formula & method & remark & interfacial work of separation [J/m2] \\
\hline
Os(0001)/N-terminated Ta2N(0001) interface & ML-r2SCAN+rVV10 & this method failed a lab check & 2.97 \\
K(110) on Nb2C(01−12) (anti-CdI2 structure) & ML-r2SCAN+rVV10 & this method failed a lab check & 0.93 \\
Ga(010)/Ta2C(0001) interface & ML-r2SCAN+rVV10 & this method failed a lab check & 3.71 \\
V(110)/NiGe(210) interface & ML-r2SCAN+rVV10 & this method failed a lab check & 3.72 \\